formula; space group; functional; estimated bandgap energy [eV]
Cu1 Ge2 O5; Pmma, orthorhombic; ML-r2SCAN; 1.72
C1 Lu2 Sc1 Si1; Cmcm, orthorhombic; ML-r2SCAN; 0.00
Ce1 Cl2 La1 O2; P4mm, tetragonal; ML-r²SCAN+rVV10; 0.74
N5 Ti2 W3; C2/m, monoclinic; ML-r2SCAN; 0.00
B2 Co2 Sc1; I4/mmm, tetragonal; ML-r2SCAN; 0.00
Ga1 I7 Te1; Pc, monoclinic; ML-r²SCAN+rVV10; 1.83
Bi5 Fe7 O21 Sb1 Sr1; P1, triclinic; ML-r²SCAN+U; 1.56
YCo4P2; P31m; ML-r2SCAN; 0.00
C4 I4 O2 S1; P3m1, trigonal; ML-r²SCAN+rVV10; 2.00
Au1 Mn1 Pd4 Te1 V10; Cmmm, orthorhombic; ML-r²SCAN+rVV10; 0.00
Al1 Se3 Si2 Zr3; P-4m2, tetragonal; ML-r2SCAN; 0.00
Al3 Cu1 Pd5; R-3m, rhombohedral; ML-r2SCAN; 0.00